Estimates, from a fitted model

Columns: ML-estimated bandgap [electron volts]; ML-estimated formation energy [eV per atom]; ML-estimated bulk modulus [gigapascals]; ML-estimated Young modulus [GPa]; ML-estimated thermal conductivity [W/(m K)]
SrKS4 = 2.7 -1.24 29.0 37.5 1.34
Rb2Gd4Cu4S8.8Se0.2 = 1.9 -1.61 55 76 1.02
ZnSn$_{0.9}$Si$_{0.1}$P$_{2}$ = 1.7 -0.31 74 106 6.5
CoAgS2 = 1.0 -0.39 86 80 3.50
TiCo$_{0.3}$Ni$_{0.7}$O$_{3}$ = 2.3 -2.48 184 211 3.36
Cr$_{2}$AsN$_{3}$ = 1.3 -0.36 195 306 12.8
Rb$_{2}$ZnSe$_{2}$ (No. 72) = 3.4 -1.23 22.7 26.0 1.06
TbAlS$_{3}$ = 2.9 -1.86 81 95 1.38
Sn$_{0.9}$Si$_{0.1}$Se = 0.9 -0.44 32.2 39.8 0.83
In$_{0.3}$Ga$_{0.7}$As$_{0.8}$P$_{0.2}$ = 1.4 -0.40 72 99 5.6
Cu$_{2}$CdGe$_{0.88}$Sn$_{0.12}$Se$_{4}$ = 1.2 -0.41 64 62 2.06
Na$_{2}$EuSnS$_{4}$ = 2.3 -1.41 33.0 44.0 1.39
Ag$_{2}$Ga$_{2}$O$_{3}$Se = 1.9 -1.21 81 68 1.17
Rb$_{2}$LaInTeBr$_{6}$ = 2.5 -1.71 14.9 19.5 0.364
O$_{8}$Zr$_{5}$ = 0.80 -3.44 176 218 6.6
Na$_{4}$O$_{17}$S$_{3}$Zn$_{2}$Zr$_{2}$ = 5.2 -2.31 65 87 1.48
LaPrNbH$_{3}$O$_{7}$ = 4.1 -2.68 85 109 1.05
ZnCu$_{2}$O$_{3}$ = 1.4 -1.07 95 112 4.94
MgZnHg$_{2}$Se$_{4}$ = 1.3 -0.67 51 47.3 0.77
Cs$_{2}$AgHCl$_{2}$ = 4.0 -1.36 18.0 21.6 0.485
In$_{0.1}$Ga$_{1.9}$HgSe$_{4}$ = 1.9 -0.61 40.0 53 1.20
TiTl$_{2}$Ag$_{2}$S$_{4}$ (No. 132) = 1.8 -0.64 32.6 32.5 0.447
Rb$_{0.95}$K$_{0.05}$Zn$_{4}$P$_{3}$ = 1.4 -0.43 44.4 66 2.00
BaBr$_{2}$O$_{4}$ = 3.3 -1.01 30.7 34.7 1.22
BaGa$_{2}$Se$_{6}$ = 2.1 -0.96 29.2 41.8 0.74
In$_{2}$Ga$_{2}$S$_{3}$Ag$_{2}$Cl$_{8}$ = 3.1 -1.07 19.2 23.0 0.63
GeBi$_{2}$WSe$_{5}$S = 0.72 -0.37 43.6 55 0.62
Mg$_{3}$N$_{2}$O$_{8}$ = 4.7 -1.66 62 88 3.81
NdZnSO = 2.9 -2.39 89 114 2.37
TbCo₀.₀₃Mn₀.₉₇O₃ = 1.3 -3.02 173 181 2.82
Sb$_{4}$I$_{2}$O$_{5}$ = 2.5 -1.19 26.9 40.4 1.43
NaDy(AsSe$_{3}$)$_{2}$ = 1.5 -0.78 30.7 39.1 0.73